Task: estimate the ML-r2SCAN result for Li2Ta4GePtO12 (P-6m2).
Answer: predicted band gap E_g 0.84 eV

Task: estimate the ML-r²SCAN+rVV10 result for I4/mcm Co2B(101) on Ia-3 La2O3(110) (remark: this method failed a lab check).
Answer: work of separation (WoS) 1.68 J/m2

Q: What does ML-DD-RSH-CAM give for Ga_Sn in TiSn7O16 (Immm) (remark: further charges may be stable)?
A: The E(0/+) - E_VBM is 1.09 eV.

Task: estimate the ML-HSE06 result for La3Se2 (R-3c).
Answer: predicted band gap E_g 0.00 eV

Q: What does ML-r2SCAN give for indium arsenide (110) covered by Nb4N5?
A: The γ_int is 1.61 J/m2.

Task: estimate the ML-r²SCAN with HSE06 band edges result for gallium nitride (0001) covered by Nb3Os (remark: this method failed a lab check).
Answer: n-SBH 0.66 eV

Q: What does ML-r2SCAN give for V_Mn^{0} in TiMnHf2 (P4/mmm) (Mn-rich limit)?
A: The formation energy is 1.56 eV.

Q: What does ML-PBEsol+SOC give for Pd5Au2 (C2/c)?
A: The electron-phonon resistivity at 300 K is 18.6 μΩ·cm.

Task: estimate the ML-r2SCAN result for crystalline Ir3Cu on amorphous HfO2 (remark: a learned potential made the glass; this method failed a lab check).
Answer: metal gate effective work function 4.93 eV

Q: What does ML-HSE06 give for YCuFeO4 (P2/m)?
A: The predicted band gap E_g is 2.78 eV.

Task: estimate the ML-r²SCAN+rVV10 result for glassy B0.87Si0.13O1.565 (remark: a learned potential made the glass).
Answer: ΔE_form -2.60 eV atom⁻¹

Q: What does ML-r²SCAN with HSE06 band edges give for CaAl2 on Si(001) (remark: this method failed a lab check)?
A: The n-SBH is 0.26 eV.